compound; space group; theory; estimated direct band gap with SOC [eV]
InBrCl₄; C2/c; ML-r²SCAN+rVV10; 2.75
ZnSeS₂; C2/c; ML-HSE06; 1.94